Estimates, from a fitted model

# ML-estimated ion-clamped dielectric constant
LiAlS2 4.00
K2Fe2Tc2S4O23 3.25
Ni0.38Cu0.62Cr2S4 11.4
F10RuW 2.59
cubic CaNi3Pt4O12 [Im-3, #204] 7.4
Al0.64In0.13Ga0.2185B0.0115N 4.56
Fe0.74O3Ti1.26 5.1
Rb4Cr3Te3C4O23 3.07
Gd0.1Sc1.9Se3 8.4
Gd2Al2In2O9 3.69
FeBi2S4 11.2
Sr15P6N20 4.56
Ba2Sc12Ni2O22 4.22
CaMg2Al2B0.06N3.94 4.51
Na3TaSe4 4.71
Cr2SiCdP6 14.8
SrAg2GeSe3O 6.5
Cs0.97K0.03F 2.17
Pb1.83Mg0.2Nb1.8O6.39 5.7
trigonal Na2Al2Sb2O7 [P-3m1, #164] 3.10
CaCu2GeS4 6.2
cubic ICd [F-43m, #216] 5.5
Al0.38In0.62N 5.4
BiHOSe 9.2
Sn2Sc2Te4Se 16.4
Cs0.7Sn0.3Se 3.96
PrTaO4 4.56
Y2MnTe4 8.0
cubic Ba2NiO4 [Fd-3m, #227] 5.1
BaRb3Co2F9 2.17
Mn0.9Fe0.1O 4.80
Bi3NbO7 6.2